Output of a DFT surrogate for materials that may not exist:

According to ML-r2SCAN and r2SCAN+rVV10, trigonal Te4Se in P3121 has an ionic permittivity of 28.0.

At the ML-PBEsol+U level, Sr2Cu3O4I2 in I4/mmm shows an ionic permittivity of 4.6.

According to ML-r2SCAN+U and HSE06, triclinic Co3Ba6Se2S4O18F6 in P-1 has an ionic permittivity of 6.6.

At the ML-r2SCAN and r2SCAN+rVV10 level, Hf2IBrN2 in P-1 shows an ionic permittivity of 6.4.

According to ML-r2SCAN and r2SCAN+rVV10, triclinic Lu3SrCs3Se6S2 in P-1 has an ionic permittivity of 5.7.

According to ML-r2SCAN and r2SCAN+rVV10, SnGeO3S in Cmc21 has an ionic permittivity of 5.4.

At the ML-r2SCAN and HSE06 level, monoclinic Sr2CN2F2 in C2/m shows an ionic permittivity of 4.39.

According to ML-DFT (r2SCAN), tetragonal RhOI in P4/nmm has an ionic permittivity of 3.18.

According to ML-DFT (r2SCAN), cubic Sr2Sb2O7 in Fd-3m has an ionic permittivity of 8.3.

According to ML-r2SCAN and r2SCAN+rVV10, triclinic CuAlC4S4 in P1 has an ionic permittivity of 0.93.

According to ML-DFT (r2SCAN), tetragonal silver cadmium indium sulfide AgCd2InS4 in I-42m has an ionic permittivity of 3.18.

According to ML-DFT (r2SCAN), tetragonal CdAg2SiTe4 in I-42m has an ionic permittivity of 2.33.

According to ML-r2SCAN and r2SCAN+rVV10, Rb3Ce2NdZn3Te6Se3 in P3m1 has an ionic permittivity of 5.9.

At the ML-r2SCAN and r2SCAN+rVV10 level, orthorhombic InBa3IBr4F6 in C2221 shows an ionic permittivity of 6.2.

At the ML-r2SCAN and r2SCAN+rVV10 level, MgZn2Te3 in Cc shows an ionic permittivity of 2.42.

According to ML-DFT (r2SCAN), triclinic BiScCaCl2O11 in P-1 has an ionic permittivity of 10.5.

At the ML-DFT (r2SCAN) level, DyAlO3 in R32 shows an ionic permittivity of 21.0.

According to ML-DFT (r2SCAN), triclinic NbTa2LiBa4O12 in P-1 has an ionic permittivity of 47.

At the ML-DFT (r2SCAN) level, NbO(VO4) in P4/n shows an ionic permittivity of 17.3.

At the ML-r2SCAN and r2SCAN+rVV10 level, Ge(N3)2 in P21/c shows an ionic permittivity of 2.33.

At the ML-r2SCAN and HSE06 level, orthorhombic zinc beryllium titanium oxide Zn11BeTi24O60 in Imm2 shows an ionic permittivity of 19.6.

At the ML-r2SCAN and HSE06 level, triclinic MoUYb2Br2O8 in P-1 shows an ionic permittivity of 9.5.

At the ML-r2SCAN and r2SCAN+rVV10 level, tetragonal barium zinc tin selenide BaZnSnSe4 in P4/nbm shows an ionic permittivity of 3.81.

At the ML-DFT (r2SCAN) level, orthorhombic LaBO3 in Pnma shows an ionic permittivity of 10.6.